Estimated by a model fitted to DFT

With ML-HSE06, we obtain for the P–B complex (P_Ga–B_In) in GaInO₄Zn (space group P2/m) (an ordered alloy) a binding energy (positive if bound) for B_In⁰ + P_Ga²⁺ ⇌ (B_In–P_Ga)²⁺ of 0.38 eV. Calculations on the Sr–Ga complex (Sr_Ga–Ga_As) in zinc blende AsGa with ML-estimated HSE06 (remark: shallow levels aren't counted) yield a (2-/-) double acceptor level above the valence band of 1.07 eV. With ML-estimated HSE06, we obtain for a vanadium interstitial defect complexed with a W vacancy defect in 2H-S₂W (space group P6₃/mmc) a binding energy (positive if bound) for EF at the VBM of 2.2 eV. With ML-predicted HSE06, we obtain for Al on Si's site next to Li on Si's site in β-Si3N4 (space group P63/m) (remark: shallow levels aren't counted) an acceptor ionization energy (-/0) of 0.94 eV. With ML-predicted HSE06, we obtain for the Li–As complex (Li_Al–As_N) in 2H-AlN (remark: shallow levels aren't counted) a (2-/-) double acceptor level above the valence band of 3.18 eV. Calculations on Ru migration by the interstitial mechanism in HfO2 (space group P21/c) (monoclinic, charge +3) with ML-HSE06 yield a migration barrier of 3.49 eV. With ML-HSE06, we obtain for the Ni–vacancy complex (Niᵢ–Vac_As) in cubic AsB (space group F4̄3m) (remark: shallow levels aren't counted) an acceptor ionization energy (-/0) of 1.01 eV. With estimated HSE06, we obtain for Hfᵢ diffusion in zinc blende InP (space group F4̄3m) (q = 0) a migration barrier of 1.39 eV. With estimated HSE06, we obtain for the O–Sc complex (Oᵢ–Sc_Si) in α-quartz O₂Si a binding energy (positive if bound) for neutral pair from neutral constituents of 1.89 eV. With ML-predicted HSE06, we obtain for the Mn–Cd complex (Mnᵢ–Cd_In) in bixbyite In₂O₃ a binding energy (positive if bound) for Cd_In⁻ + Mnᵢ²⁺ ⇌ (Cd_In–Mnᵢ)⁺ of 1.29 eV. With estimated HSE06, we obtain for the vacancy–W complex (Vac_O–W_Cu) in cuprite (Cu₂O) a binding energy (positive if bound) for W_Cu⁰ + Vac_O⁰ ⇌ (W_Cu–Vac_O)⁰ of 0.26 eV. With ML-HSE06, we obtain for the Ni–Ca complex (Niᵢ–Ca_Si) in diamond cubic Si (space group Fd3̄m) (remark: shallow levels aren't counted) a (0/+) donor level above the valence band of 0.26 eV. Calculations on the C–Sr complex (Cᵢ–Sr_Mo) in molybdenite (MoS₂) (space group P6₃/mmc) with ML-estimated HSE06 yield a binding energy (positive if bound) for Sr_Mo²⁻ + Cᵢ⁺ ⇌ (Sr_Mo–Cᵢ)⁻ of 1.42 eV. With surrogate HSE06, we obtain for the Si–Nb complex (Si_Ga–Nb_Ga) in wurtzite GaN (space group P6₃mc) (remark: shallow levels aren't counted) a (+/2+) double donor level above the valence band of 2.21 eV. Calculations on Li on Zr's site next to P on O's site in monoclinic ZrO2 (space group P21/c) with estimated HSE06 yield a binding energy (positive if bound) for EF at midgap of 3.64 eV. Calculations on the Ti–La complex (Ti_Ga–La_Ga) in monoclinic Ga₂O₃ with ML-estimated HSE06 yield a binding energy (positive if bound) for La_Ga⁰ + Ti_Ga⁺ ⇌ (La_Ga–Ti_Ga)⁺ of 0.2 eV. With estimated HSE06, we obtain for the vacancy–C complex (Vac_Mg–C_O) in periclase (MgO) (remark: shallow levels aren't counted) a (4+/5+) transition level above the valence band of 0.33 eV. Calculations on vacancy-mediated vanadium diffusion on the Ir sublattice in fcc Ir (space group Fm3̄m) with estimated r²SCAN yield a migration barrier of 2.25 eV. With ML-r²SCAN, we obtain for N migration by the interstitial mechanism in SiC (space group P63mc) (4H, charge -3) a migration barrier of 2.55 eV. Calculations on Tiᵢ diffusion in zinc blende SZn (space group F4̄3m) (q = +2) with surrogate r²SCAN yield a migration barrier of 1.23 eV. Calculations on the O–Mg complex (O_Si–Mg_Si) in sinoite (N₂OSi₂) with ML-HSE06 yield a binding energy (positive if bound) for neutral pair from neutral constituents of 3.08 eV. Calculations on interstitial Cl next to interstitial N in h-BN (space group P63/mmc) with ML-predicted HSE06 yield a binding energy (positive if bound) for Clᵢ⁺ + Nᵢ⁻ ⇌ (Clᵢ–Nᵢ)⁰ of 3.55 eV. Calculations on the C–Al complex (C_O–Al_Ge) in hexagonal GeO₂ with estimated HSE06 yield a binding energy (positive if bound) for neutral pair from neutral constituents of 1.87 eV. Calculations on the vacancy–Ca complex (Vac_Sb–Ca_Ga) in zinc blende GaSb with ML-HSE06 yield a binding energy (positive if bound) for Ca_Ga⁻ + Vac_Sb⁻ ⇌ (Ca_Ga–Vac_Sb)²⁻ of 0.63 eV. Calculations on the La–Be complex (La_Zr–Be_Zr) in zircon (O₄SiZr) with ML-predicted HSE06 (remark: shallow levels aren't counted) yield a (-/0) acceptor level below the conduction band of 5.57 eV. With ML-predicted r²SCAN, we obtain for Nbᵢ diffusion in ordered zinc blende GeSi (space group F4̄3m) (q = 0) a migration barrier of 1.99 eV. Calculations on the P–Ga complex (P_Ti–Ga_Ti) in antiferrodistortive O₃SrTi with estimated HSE06 yield a binding energy (positive if bound) for Fermi level at the host's own trapped hole's level of 0.18 eV. Calculations on the Mo–Lu complex (Mo_Y–Lu_Y) in cubic O₃Y₂ with estimated HSE06 (remark: shallow levels aren't counted) yield a (0/+) donor level above the valence band of 3.98 eV. With ML-estimated HSE06, we obtain for the Na–S complex (Naᵢ–S_C) in diamond (C) (remark: shallow levels aren't counted) an acceptor ionization energy (-/0) of 4.83 eV. With surrogate HSE06, we obtain for C on Sn's site next to interstitial vanadium (V, which isn't a vacancy) in rutile SnO2 (space group P42/mnm) a binding energy (positive if bound) for C_Sn⁰ + vanadiumᵢ³⁺ ⇌ (C_Sn–vanadiumᵢ)³⁺ of 2.15 eV. Calculations on Al on Si's site next to Nb on Hf's site in HfSiO4 (space group I41/amd) with ML-HSE06 yield a binding energy (positive if bound) for EF at midgap of 0.56 eV. Calculations on the Zr–Ga complex (Zr_Al–Ga_Al) in θ-Al₂O₃ with surrogate HSE06 (remark: shallow levels aren't counted) yield a (0/+) donor level above the valence band of 5.34 eV.